Approximate values: calculated results with some random noise added.

The metastable donor ionization energy (+1/0) obtained with approximate hybrid DFT (HSE06) for the Sr-Ta pair (Sr_Hf–Ta_Hf) in monoclinic ordered Hf0.5Zr0.5O2 (Pc, atomically ordered alloy) (remark: the host may rearrange around Sr_Hf–Ta_Hf(+1)) is about 4.61 eV.
Based on approximate r2SCAN (VASP, relaxed), the segregation energy E_seg from the bulk for S substituting for Ge in the film of an amorphous Ti0.50(Si,Ge)0.50 contact on Si0.5Ge0.5 (site 6, 3 Ti and 4 Ge neighbors, sample 1) is estimated at about -2.4 eV.
Here the segregation energy E_seg from the bulk for substitutional In on Si site 1 (3 Ti and 3 Si neighbors) in layer 1 of the a-Ti0.50Si0.50/Si interface (sample 11) is given by approximate HSE06 with spin–orbit coupling as -1.44 eV.
Approximate hybrid DFT (HSE06) puts the E_bind for neutral pair from neutral constituents (positive means attraction) for a vacancy of O next to a vacancy of Sn in alpha-SnO (P4/nmm) at about 1.65 eV.
Result for Ti vacancy in anatase TiO2 (I41/amd) (remark: the host may rearrange around v_Ti(0)), approximate DFT (r2SCAN) level, metastable acceptor ionization energy (0/-1): about 1.3 eV.
Checked the approximate hybrid DFT (HSE06) segregation energy from bulk InP for Sc in place of Ga or In at the interface of In0.5Ga0.5As on InP(001) (1.43×10¹⁴ per cm²) and got -0.1 eV.
As for Si in place of Ga or In at the interface of In0.25Ga0.75As on GaAs(001) (0.78×10¹⁴ per cm²), the segregation energy from bulk In0.25Ga0.75As with approximate DFT (r2SCAN) comes out at 0.08 eV.
The predicted CBO (In0.5Ga0.5P relative to GaAs) for the interface of In0.5Ga0.5P on GaAs(001), using approximate hybrid DFT (HSE06), is 0.14 eV.
Using approximate r2SCAN (VASP, relaxed), we find that the electron Schottky barrier shift ΔφBn for As_Ge at the a-Ti0.50(Si,Ge)0.50/Si0.5Ge0.5 interface (wide sample 6, plane 1, site 6, neighbors: 1 Ti, 1 Ge, 2 Si) is about -0.23 eV.
For the highest saddle-point energy for solute jumps of Si-vacancy-assisted migration of Si-site O in diamond-cubic silicon (singly negative, unpaired electrons: 1) (remark: The program warned of excitonic_instability at the lowest form or on the highest hop, so an electronic state may not be the lowest; In HSE06 the form with 3 unpaired electrons is 0.09 eV lower, and its own barrier is 2.28 eV), approximate hybrid DFT (HSE06) yields 1.6 eV.
In this work, the segregation energy from bulk In0.5Al0.5As for Mn_Al, Mn_Ga or Mn_In at the In0.5Al0.5As/In0.5Ga0.5As(001) interface (1.44×10¹⁴ atoms/cm²) at the approximate hybrid DFT (HSE06) level is about -0.16 eV.
For Ta substituting for Hf in monoclinic ordered Hf0.5Zr0.5O2 (Pc, atomically ordered alloy) (remark: some electrons of Ta_Hf(-3) may be the host's own), approximate hybrid DFT (HSE06) gives the charge-state transition level (-1/-3) referenced to the VBM as 4.7 eV.
Note on Be migration by the vacancy mechanism in GaAs (F-43m, zinc-blende, on Ga's site, paired with a vacancy of Ga, charge -4) (remark: The guest and the vacancy have formal charges of one sign, so they may repel, and be kept together only by the definition): migration barrier for 3D diffusion with approximate DFT (r2SCAN) is 1.94 eV.
